Surrogate-model predictions for real and hypothetical materials (not first-principles results)

ML-r2SCAN+rVV10 run on amorphous germanium-tellurium-selenium (3 at.% Ge, 30 at.% Te and 67 at.% Se) (remark: a learned potential made the glass) finished: formation energy per atom = 0.09 eV atom⁻¹
ML-r2SCAN+rVV10 run on amorphous tungsten-manganese (71 at.% W and 29 at.% Mn, ρ = 2.822 g/cm³) (remark: a learned potential made the glass) finished: formation energy per atom = 0.57 eV atom⁻¹
ML-r2SCAN+rVV10 run on amorphous boron-nitrogen (72 at.% B and 28 at.% N, ρ = 2.198 g/cm³) (remark: a learned potential made the glass) finished: formation energy per atom = -0.35 eV atom⁻¹
ML-r2SCAN+rVV10 run on amorphous palladium-nickel (82 at.% Pd and 18 at.% Ni, ρ = 2.482 g/cm³) (remark: a learned potential made the glass) finished: formation energy per atom = 0.10 eV atom⁻¹
ML-r2SCAN+rVV10 run on amorphous Si-Zr-Sr-Hf-O (cation ratio Si:Zr:Sr:Hf = 68:15:9:8) (remark: a learned potential made the glass) finished: formation energy per atom = -3.17 eV atom⁻¹
ML-r2SCAN+rVV10 run on amorphous Ge74Y26 oxynitride with 47% N (remark: a learned potential made the glass) finished: formation energy per atom = -1.51 eV atom⁻¹
ML-r2SCAN+rVV10 run on amorphous La-Sc-Pb-Si-O (cation ratio La:Sc:Pb:Si = 54:21:21:4) (remark: a learned potential made the glass) finished: formation energy per atom = -3.23 eV atom⁻¹
ML-r2SCAN+rVV10 run on amorphous Zn-Zr-In-Hf-O (cation ratio Zn:Zr:In:Hf = 37:30:20:13) (remark: a learned potential made the glass) finished: formation energy per atom = -2.67 eV atom⁻¹
ML-r2SCAN+rVV10 run on amorphous germanium-tellurium-selenium-sulfur (17 at.% Ge, 27 at.% Te, 24 at.% Se and 32 at.% S) (remark: a learned potential made the glass) finished: formation energy per atom = -0.08 eV atom⁻¹
ML-r2SCAN+rVV10 run on amorphous Si32.3Ca7.1O38.8N21.8 (remark: a learned potential made the glass) finished: formation energy per atom = -2.31 eV atom⁻¹
ML-r2SCAN run on amorphous cobalt-yttrium-molybdenum (67 at.% Co, 18 at.% Y and 15 at.% Mo) (remark: a learned potential made the glass) finished: formation energy per atom = 0.13 eV atom⁻¹
ML-r2SCAN+rVV10 run on amorphous Ba-Sc-Ta-Al-O (cation ratio Ba:Sc:Ta:Al = 29:27:23:21) (remark: a learned potential made the glass) finished: formation energy per atom = -3.38 eV atom⁻¹
ML-r2SCAN+rVV10 run on amorphous (Sn0.86Hf0.14)O2 (remark: a learned potential made the glass) finished: formation energy per atom = -2.00 eV atom⁻¹
ML-r2SCAN run on amorphous W67Zr33 (remark: a learned potential made the glass) finished: formation energy per atom = 0.32 eV atom⁻¹
ML-r2SCAN+rVV10 run on amorphous Ba-doped SiO2 (15 cation % Ba) (remark: a learned potential made the glass) finished: formation energy per atom = -3.04 eV atom⁻¹
ML-r2SCAN+rVV10 run on amorphous W-Pb-O (cation ratio W:Pb = 62:38) (remark: a learned potential made the glass) finished: formation energy per atom = -2.14 eV atom⁻¹